Estimated by a model fitted to DFT

Germanium on the hafnium site paired with titanium on the zirconium site in HfZrO4 in Pc (an ordered alloy) was studied in ML-estimated HSE06, where its binding energy (positive if they attract) (Ge_Hf(-2) + Ti_Zr(-1) → Ge_Hf–Ti_Zr(-3)) equals -0.05 eV.

Within estimated HSE06, the Ge_B-Ge_B pair in h-BN in P63/mmc (remark: shallow levels aren't counted) is found to have a transition level above valence band (+2/0) of 2.26 eV.

The Bi_Si-In_Si complex in 4H-SiC was studied in ML-predicted HSE06 (remark: shallow levels aren't counted), where its transition level above valence band (0/-2) equals 2.77 eV.

As on O's site next to F on O's site in MgO in Fm-3m was studied in ML-HSE06, where its binding energy for As_O(+1) + F_O(+1) → As_O–F_O(+2) equals -0.08 eV.

Te on As's site next to W on Ga's site in zinc-blende GaAs was studied in ML-estimated HSE06 (remark: shallow levels aren't counted), where its thermodynamic +1/0 level above the valence band equals 0.89 eV.

Vacancy-assisted Nb on Be sites (with V_Be), q = -2 in wurtzite BeO was studied in ML-predicted r2SCAN, where its energy barrier for diffusion (excluding formation) equals 2.53 eV.

Within estimated HSE06, a Ca_Al substitution beside As on the O site in alpha-Al2O3 in R-3c (remark: shallow levels aren't counted) is found to have a (+1/0) level measured from the valence band maximum of 2.45 eV.

Within estimated HSE06, Zn on C's site next to interstitial C in diamond is found to have a binding energy of the pair in charge state 0 of 4.73 eV.